Machine-learning estimates, not calculations

We ran surrogate HSE06 hybrid DFT on a defect pair of a substitutional Al dopant and a substitutional Au dopant in diamond cubic silicon (remark: shallow levels aren't counted) and found that its transition level above valence band (+1/0) is 0.13 eV.
When Fe on Si's site next to La on Si's site in beta-Si3N4 (P63/m) is calculated with ML-HSE06 hybrid DFT (remark: shallow levels aren't counted), the transition level above valence band (-1/-2) is 2.24 eV.
We ran ML-HSE06 hybrid DFT on a defect pair of a Mg substitutional on Ga and a Sr substitutional on Zn in IGZO (InGaZnO$_{4}$) (P2/m, #10) (atomically ordered alloy) (remark: shallow levels aren't counted) and found that its transition level above valence band (+1/0) is 0.3 eV.
We ran ML-HSE06 hybrid DFT on a defect pair of a Lu substitutional on Hf and a Na interstitial in polar orthorhombic hafnium oxide (Pca2$_{1}$, #29) (remark: shallow levels aren't counted) and found that its transition level above valence band (+1/0) is 0.42 eV.
We ran ML-predicted HSE06 hybrid DFT on a defect pair of a Fe substitutional on Al and a Hf substitutional on Al in α-alumina (R-3c, #167) (remark: shallow levels aren't counted) and found that its transition level above valence band (+2/+1) is 0.69 eV.
When a defect pair of an Al substitutional on B and a Fe interstitial in boron nitride (BN) (F-43m, #216) is calculated with ML-estimated HSE06 hybrid DFT (remark: shallow levels aren't counted), the transition level above valence band (0/-1) is 5.33 eV.
We ran ML-estimated HSE06 hybrid DFT on a defect pair of a Be interstitial and a Ni interstitial in ceria (CeO$_{2}$) (Fm-3m, #225) (remark: shallow levels aren't counted) and found that its transition level above valence band (+4/+3) is 1.89 eV.
When C on Se's site next to interstitial Cr in zinc-blende ZnSe (F-43m) is calculated with ML-predicted HSE06 hybrid DFT (remark: shallow levels aren't counted), the transition level above valence band (+1/0) is 0.33 eV.
We ran ML-predicted HSE06 hybrid DFT on a defect pair of a C-on-Si antisite and a Ga substitutional on C in beta-silicon carbide (remark: shallow levels aren't counted) and found that its transition level above valence band (+1/0) is 0.7 eV.
We ran estimated HSE06 hybrid DFT on a defect pair of a B substitutional on Si and a C interstitial in alpha-quartz silica (remark: shallow levels aren't counted) and found that its transition level above valence band (+1/0) is 4.04 eV.
When a defect pair of a Fe substitutional on Si and a N vacancy in sinoite (disilicon dinitride oxide) is calculated with ML-HSE06 hybrid DFT (remark: shallow levels aren't counted), the transition level above valence band (-2/-3) is 5.79 eV.
When a defect pair of an In substitutional on Zn and a Cu interstitial in wurtzite zinc oxide is calculated with surrogate HSE06 hybrid DFT (remark: shallow levels aren't counted), the transition level above valence band (+2/0) is 2.52 eV.
When a defect pair of a Ga substitutional on P and a Se substitutional on P in zinc-blende indium phosphide (F-43m, #216) is calculated with ML-estimated HSE06 hybrid DFT (remark: shallow levels aren't counted), the transition level above valence band (0/-1) is 0.88 eV.
We ran ML-HSE06 hybrid DFT on F on S's site next to Mg on Mo's site in 2H-MoS2 (P63/mmc) (remark: shallow levels aren't counted) and found that its transition level above valence band (-1/-2) is 0.79 eV.
We ran surrogate HSE06 hybrid DFT on a defect pair of a P substitutional on O and a Ti substitutional on Zr in ordered Hf$_{0.5}$Zr$_{0.5}$O$_{2}$ (Pc, #7) (atomically ordered alloy) (remark: shallow levels aren't counted) and found that its transition level above valence band (+1/-1) is 2.76 eV.
We ran estimated HSE06 hybrid DFT on a defect pair of a F substitutional on O and a Sr substitutional on In in c-indium oxide (remark: shallow levels aren't counted) and found that its transition level above valence band (+1/0) is 0.33 eV.
We ran ML-HSE06 hybrid DFT on Cl on O's site next to Sc on Sn's site in rutile SnO2 (P42/mnm) (remark: shallow levels aren't counted) and found that its transition level above valence band (+1/0) is 0.68 eV.
We ran ML-predicted HSE06 hybrid DFT on Si on S's site next to interstitial Ni in 2H-WS2 (P63/mmc) (remark: shallow levels aren't counted) and found that its transition level above valence band (+1/0) is 0.29 eV.
When a defect pair of a Ga substitutional on Sc and a Be interstitial in cubic scandium oxide is calculated with ML-estimated HSE06 hybrid DFT (remark: shallow levels aren't counted), the transition level above valence band (0/-2) is 5.4 eV.
When a defect pair of a Mn substitutional on Ga and a Nb substitutional on Ga in alpha-gallium nitride is calculated with ML-HSE06 hybrid DFT (remark: shallow levels aren't counted), the transition level above valence band (+1/0) is 2.45 eV.
When a defect pair of a B substitutional on Ca and a vanadium interstitial in alpha-calcium fluoride is calculated with ML-predicted HSE06 hybrid DFT (remark: shallow levels aren't counted), the transition level above valence band (+4/+3) is 0.3 eV.
When a defect pair of a S substitutional on O and a Zn substitutional on Hf in zircon-type hafnium silicate is calculated with ML-estimated HSE06 hybrid DFT (remark: shallow levels aren't counted), the transition level above valence band (+4/+2) is 0.6 eV.
We ran ML-HSE06 hybrid DFT on a defect pair of a Li substitutional on Mg and a N substitutional on O in periclase (magnesium oxide) (remark: shallow levels aren't counted) and found that its transition level above valence band (+4/+3) is 0.1 eV.
We ran estimated HSE06 hybrid DFT on a defect pair of a Sn substitutional on Al and a H interstitial in wurtzite aluminum nitride (remark: shallow levels aren't counted) and found that its transition level above valence band (0/-2) is 5.11 eV.
When Mg on Ga's site next to Mo on Ga's site in β-Ga2O3 (C2/m) is calculated with surrogate HSE06 hybrid DFT (remark: shallow levels aren't counted), the transition level above valence band (+1/0) is 2.45 eV.
When a defect pair of a C substitutional on As and a Na substitutional on Ga in zinc-blende gallium arsenide is calculated with ML-estimated HSE06 hybrid DFT (remark: shallow levels aren't counted), the transition level above valence band (-2/-3) is 0.83 eV.
When a defect pair of a Hf substitutional on Cd and a Te vacancy in zinc-blende cadmium telluride is calculated with estimated HSE06 hybrid DFT (remark: shallow levels aren't counted), the transition level above valence band (+1/0) is 1.38 eV.
We ran ML-predicted HSE06 hybrid DFT on Cd on W's site next to interstitial vanadium (V, which isn't a vacancy) in 2H-WSe2 (P63/mmc) (remark: shallow levels aren't counted) and found that its transition level above valence band (0/-1) is 0.71 eV.